ML estimates for known or invented materials (not calculations).

compound & space group & case & functional & remark & result \\
\hline
KGaSe$_2$ & #15 & - & ML-DFT (r2SCAN) & - & electronic dielectric permittivity ε$_{el}$ (r2SCAN meta-GGA) 4.56 \\
NaMg$_2$AlTe$_4$ & #31 & (0 1 0) surface & ML-r2SCAN+rVV10 & - & ionization energy 5.76 eV \\
Ti3Mn2Cd & P4/mmm & - & ML-DFT (r2SCAN) & - & G 53 GPa \\
ScZr$_7$N$_8$ & #12 & neutral N vacancy defect, N-rich conditions & ML-DFT (r2SCAN) & - & energy of formation 3.60 eV \\
TaSi$_2$(0001) (P6$_4$22)/Lu$_2$O$_3$(110) (Ia-3) stack & - & - & ML-r2SCAN+rVV10 with HSE06 band edges & this method failed a lab check & φ$_{Bn}$ 1.69 eV \\
Sr$_2$AlNbO$_6$ & #10 & - & ML-r2SCAN+U & - & low-frequency dielectric constant 28.3 \\
junction between PbZr$_{0.5}$Ti$_{0.5}$O$_3$ and PbSnO$_3$, strained to SrTiO$_3$ (001) & - & - & an ML model of a dielectric-dependent hybrid+SOC & this method failed a lab check & band offset CBM(PbSnO$_3$) − CBM(PbZr$_{0.5}$Ti$_{0.5}$O$_3$) -0.34 eV \\
Fe(110)/1L WSe$_2$ & - & - & ML-r2SCAN+rVV10 & - & rigid work of separation 1.19 J/m^2 \\
VSe$_2$/1L PtTe$_2$ & - & - & ML-r2SCAN+rVV10 with HSE06 band edges & this method failed a lab check & φ$_{Bn}$ 0.83 eV \\
Sn(100) deposited on MnP-structured PtSi(011) & - & - & ML-r2SCAN+rVV10 & this method failed a lab check & interfacial work of separation 1.50 J/m^2 \\
La2AlGaO6 & R-3 & - & ML-r2SCAN+U & without LO-TO splitting & highest phonon wavenumber at q = 0 (without LO–TO splitting) 747 1/cm \\
amorphous germanium-silicon-tellurium (35 at.% Ge, 32 at.% Si and 33 at.% Te) & - & - & ML-r2SCAN with HSE06's shift & a learned potential made the glass; this method failed a lab check & predicted E$_g$ (Tauc) 0.62 eV \\